Estimates for ideal, clean interfaces

ML-r2SCAN+rVV10 run on orthorhombic diniobium carbide (100) grown on hexagonal neodymium(0001) finished: interfacial work of separation = 3.03 J m-2
ML-r2SCAN+rVV10 run on double perovskite tricalcium tungstate (001) grown on orthorhombic AlInN2(100) [wurtzite (11-20)] finished: interfacial work of separation = 2.85 J m-2
ML-r2SCAN+rVV10 run on cubic Cu3Au(100) grown on cubic gallium phosphide (100) (remark: this method failed a lab check: work of separation) finished: interfacial work of separation = 2.68 J m-2
ML-r2SCAN+rVV10 run on I4/mmm Mn2Au(110) on I4/mmm ZrH2(101) finished: interfacial work of separation = 2.15 J m-2
ML-r2SCAN+rVV10 run on tetragonal magnesium fluoride (100) grown on P-AuBr(001) finished: interfacial work of separation = 0.14 J m-2
ML-r2SCAN+rVV10 run on rhombohedral CuRhO2(10-14) grown on tetragonal copper zinc germanium selenide (101) finished: interfacial work of separation = 1.08 J m-2
ML-r2SCAN+rVV10 run on TiO2-terminated barium titanate (001) (cubic perovskite type)/ruthenium aluminide (110) interface (remark: this method failed a lab check: a work of adhesion's change between two substrates) finished: interfacial work of separation = 1.99 J m-2
ML-r2SCAN+rVV10 run on P63/mmc RhTe(10-11) on Pmn21 Ag3PSe4(010) (remark: this method failed a lab check: work of separation) finished: interfacial work of separation = 0.93 J m-2
ML-r2SCAN+rVV10 run on hexagonal tungsten carbide (10-10) grown on hexagonal BaAgP(10-10) (remark: this method failed a lab check: work of separation) finished: interfacial work of separation = 1.22 J m-2
ML-r2SCAN+rVV10 run on orthorhombic Ag3Sn(100) grown on orthorhombic BaPd(010) finished: interfacial work of separation = 1.2 J m-2
ML-r2SCAN+rVV10 run on scheelite-type zirconium germanate (001) grown on orthorhombic barium chloride (100) finished: interfacial work of separation = 0.47 J m-2
ML-r2SCAN+rVV10 run on Fm-3m Au(111) on Pm-3m ScF3(110) (remark: this method failed a lab check: work of separation) finished: interfacial work of separation = 0.29 J m-2
ML-r2SCAN+rVV10 run on orthorhombic scandium monogermanide (010) grown on cubic tin telluride (110) (remark: this method failed a lab check: work of separation) finished: interfacial work of separation = 1.11 J m-2
ML-r2SCAN+rVV10 run on L12 NbIr3(111) grown on hexagonal tantalum diboride (0001) finished: interfacial work of separation = 5.78 J m-2
ML-r2SCAN+rVV10 run on fcc nickel(110) grown on cubic germanium telluride (100) (remark: this method failed a lab check: work of separation) finished: interfacial work of separation = 2.61 J m-2
ML-r2SCAN+rVV10 run on L12 ThRh3(111) grown on rhombohedral Bi4Se3(0001) finished: interfacial work of separation = 1.97 J m-2